Machine-learning estimates, not calculations

Calculations on the Cl_C-Cl_C pair in 4H-SiC with ML-estimated HSE06 (remark: shallow levels aren't counted) yield a ε(0/-1) − E_V of 3.05 eV. Calculations on Lu on Hf's site next to interstitial Li in polar orthorhombic HfO2 with ML-predicted HSE06 yield a binding energy for Lu_Hf(-1) + Li_i(-1) → Lu_Hf–Li_i(-2) of 0.11 eV. Calculations on arsenic hopping via vacancies in GaN (P63mc) (wurtzite, on N's site, paired with a vacancy of N, charge -1) with ML-r2SCAN yield a hopping barrier for long-range diffusion of 4.23 eV. With ML-predicted HSE06, we obtain for one Ge atom in place of a host Ga atom directly beside an interstitial Cr atom in beta-Ga2O3 (C2/m) a binding energy in the neutral charge state of 0.11 eV. Calculations on a complex of the O vacancy and a Mn interstitial in alpha-Al2O3 (R-3c) with surrogate HSE06 (remark: shallow levels aren't counted) yield a thermodynamic +2/+1 level above the valence band of 3.69 eV. Calculations on interstitial N with Nb substituting for Al as its nearest neighbour in wurtzite AlN with ML-estimated HSE06 (remark: shallow levels aren't counted) yield a position of the +3/+2 level above the VBM of 0.14 eV. Calculations on the nearest-neighbour pair of the Ca-on-Zr substitution and an extra Cu atom between lattice sites in monoclinic ZrO2 with ML-predicted HSE06 yield a fixed-charge binding energy (q = -1) of 0.7 eV.